Surrogate-model predictions

[ML-r²SCAN+rVV10] Fm-3m Ir(110) on Cmcm CaAg(001): interface separation energy = 3.2 J m⁻²
[ML-r²SCAN+rVV10] bcc V (110)/orthorhombic TiGe2 (001) stack: interface separation energy = 4.6 J m⁻²
[ML-r²SCAN+rVV10] I41md NbP(103) on Pnma Cr3C2(001): interface separation energy = 3.8 J m⁻²
[ML-r²SCAN+rVV10] Al (001) bonded to TaN-terminated ε-TaN-type TaN (0001) (remark: this method has passed no lab check, and failed one on pairs that react): work of interfacial separation per unit area = 2.3 J m⁻²
[ML-r²SCAN+rVV10] Ga(010) on KMgF3(110) (cubic perovskite structure) (remark: this method failed a lab check: a work of adhesion's change between two substrates): work of interfacial separation per unit area = 0.3 J m⁻²
[ML-r²SCAN+rVV10] Pm-3m Mg3NF3(100) on I-42m Cu2CdSiTe4(001): interface separation energy = 0.8 J m⁻²
[ML-r²SCAN+rVV10] Ga(010) on YB6(111) (calcium hexaboride structure) (remark: this method has passed no lab check, and failed one on pairs that react): work of interfacial separation per unit area = 1.2 J m⁻²
[ML-r²SCAN+rVV10] δ-Ni2Si (001)/C15 MgCu2 (100) stack: interface separation energy = 3.3 J m⁻²
[ML-r²SCAN+rVV10] cubic Mo3Si (100)/scheelite-type SrZnF4 (001) stack (remark: this method failed a lab check: work of separation): interface separation energy = 0.8 J m⁻²
[ML-r²SCAN+rVV10] Sr(001) on LaAlO3(11−20) (rhombohedral perovskite structure) (remark: this method failed a lab check: a work of adhesion's change between two substrates): work of interfacial separation per unit area = 0.9 J m⁻²
[ML-r²SCAN+rVV10] tetragonal Ba2CaWO6 (110)/cubic RbAu (100) stack: interface separation energy = 0.7 J m⁻²
[ML-r²SCAN+rVV10] cubic FeRh (100)/C15 YRh2 (100) stack: interface separation energy = 4 J m⁻²